Estimates for ideal, clean interfaces

We ran ML-estimated r²SCAN+rVV10 on CuPd(110) on HfO2(001) (tetragonal zirconia structure) (remark: this method failed a lab check: a work of adhesion's change between two substrates) and found that its work of separation is 1.2 J/m².
When Cr(100) on top of monoclinic MoO2(100) is calculated with ML-estimated r²SCAN+rVV10, the work of separation is 2.5 J/m².
When F-43m CdTe(100) on P42/mnm ZnF2(110) is calculated with ML-estimated r²SCAN+rVV10, the work of separation is 0.4 J/m².
When Zn(0001) on top of PtSi(100) is calculated with ML-estimated r²SCAN+rVV10, the work of separation is 2 J/m².
We ran ML-estimated r²SCAN+rVV10 on TiSe2(0001) on top of TlF(100) (remark: this method failed a lab check: work of separation) and found that its work of separation is 0.3 J/m².
We ran ML-estimated r²SCAN+rVV10 on MoP(0001) on top of ThSe(100) and found that its work of separation is 2.7 J/m².
When ZrTe3(001) on top of TaRu(111) is calculated with ML-estimated r²SCAN+rVV10, the work of separation is 2.1 J/m².
When Fm-3m La(111) on Pm-3m VTc(111) is calculated with ML-estimated r²SCAN+rVV10, the work of separation is 3.6 J/m².
We ran ML-estimated r²SCAN+rVV10 on Pnma Ru2Si(001) on Pmmn Cu3Al(001) and found that its work of separation is 4 J/m².
When Fm-3m DyH2(111) on Fd-3m ZrMo2(100) is calculated with ML-estimated r²SCAN+rVV10, the work of separation is 2.6 J/m².
When NdOBr(001) on top of tetragonal ZrO2(001) is calculated with ML-estimated r²SCAN+rVV10, the work of separation is 0.3 J/m².
When P4/mmm K2PdCl4(001) on Fm-3m NaI(100) is calculated with ML-estimated r²SCAN+rVV10, the work of separation is 0.2 J/m².
We ran ML-estimated r²SCAN+rVV10 on Pb(111) on top of MgAu(110) and found that its work of separation is 1.3 J/m².
When Pm-3m CuAu3(100) on Fm-3m Co2MnSi(111) is calculated with ML-estimated r²SCAN+rVV10, the work of separation is 3.3 J/m².
We ran ML-estimated r²SCAN+rVV10 on LaGa2(10-12) on top of Ni3Se2(10-11) and found that its work of separation is 2.4 J/m².
We ran ML-estimated r²SCAN+rVV10 on LaRu2(110) on top of TaB2(10-11) and found that its work of separation is 3.8 J/m².
We ran ML-estimated r²SCAN+rVV10 on HoHg(110) on top of PbSe(110) (remark: this method failed a lab check: work of separation) and found that its work of separation is 1.6 J/m².
When Sb(0001) on SiC(110) (zinc blende structure) is calculated with ML-estimated r²SCAN+rVV10 (remark: this method failed its lab check), the work of separation is 1.2 J/m².
When Pm-3n V3Sn(111) on R-3m RbSmO2(0001) is calculated with ML-estimated r²SCAN+rVV10 (remark: this method failed a lab check: work of separation), the work of separation is 0.6 J/m².
When P63/mcm Y5Ge3(0001) on P-3m1 CaMg2Sb2(0001) is calculated with ML-estimated r²SCAN+rVV10 (remark: this method failed a lab check: work of separation), the work of separation is 2 J/m².
We ran ML-estimated r²SCAN+rVV10 on CuAu3(110) on top of BP(110) (remark: this method failed a lab check: work of separation) and found that its work of separation is 1.9 J/m².
We ran ML-estimated r²SCAN+rVV10 on Pm-3m TbHg(111) on Pm-3m ErMg(111) and found that its work of separation is 3.1 J/m².
When P-3m1 MgCl2(0001) on P-6m2 GaSe(0001) is calculated with ML-estimated r²SCAN+rVV10, the work of separation is 0.2 J/m².
We ran ML-estimated r²SCAN+rVV10 on ZrN(100) on top of Cu(111) and found that its work of separation is 2.4 J/m².